crystal; symmetry; system; method; remark; result
Li3YAl2O6; Pnnm; -; ML-r²SCAN; -; estimated energy gap 5.3 eV
scandium tellurate; Pc; V_{Te}^0 center, tellurium chemical potential at its upper limit; ML-r²SCAN; -; defect formation enthalpy ΔHf 11.1 eV
BaTe2(112) [I4/mcm] on a GeS(100) [Pnma] substrate; -; -; ML-r2SCAN+rVV10; this method failed a lab check; work of separation W_sep 0.4 J m⁻²
Pd5C (100); P21/c; -; ML-RPBE; -; surface energy 1.1 J m⁻²
In3GaZn12Sb8Te10; P1; -; ML-r2SCAN+rVV10; -; estimated energy gap 1.0 eV
Na(110)/PbF2(110) stack; -; -; ML-r2SCAN+rVV10 with HSE06 band edges; -; n-type Schottky barrier height 1.2 eV
CuPd(110)/Y2SiO5(−111) stack; -; -; ML-r2SCAN+rVV10; this method failed a lab check; work of separation W_sep 1.2 J m⁻²
Mn3Li2NaFr3Se6; P-1; -; ML-r2SCAN+rVV10; without LO-TO splitting; highest-frequency Γ mode without LO–TO splitting 327 cm-1
P-31c Ti6O(0001) on Im-3m Cs(100), fit 4; -; -; ML-r2SCAN+rVV10; this method failed a lab check; work of separation W_sep 0.9 J m⁻²
amorphous 65.5ZrO2-21.2La2O3-13.3HfO2 (mol%); -; -; ML-r2SCAN+rVV10; a learned potential made the glass; formation energy per atom -3.7 eV atom⁻¹
Al3PdCa; R-3m; -; ML-r²SCAN; -; estimated energy gap 0.0 eV
zinc hexafluorostannate; R-3; O_{F} center; ML-r2SCAN with HSE06 band edges; further charges may be stable; acceptor ionization energy (0/−) 4.0 eV
RbCrSe2; C2/c; -; ML-r²SCAN; -; estimated energy gap 0.9 eV
FeCd2Na3Cl6; C2/m; -; ML-r2SCAN+U; -; hole effective mass 5 mₑ
ZnSnAs2(100) [I-42d]/ScNbO4(010) [P2/c] heterojunction; -; -; ML-r2SCAN+rVV10 with HSE06 band edges; -; valence band discontinuity ΔEv (positive if higher in ZnSnAs2) 3.8 eV
TaNi2(112) [I4/mmm] contact to Sr3SiO5(100) [P4/ncc]; -; -; ML-r2SCAN+rVV10 with HSE06 band edges; this method failed a lab check; n-type Schottky barrier height 2.4 eV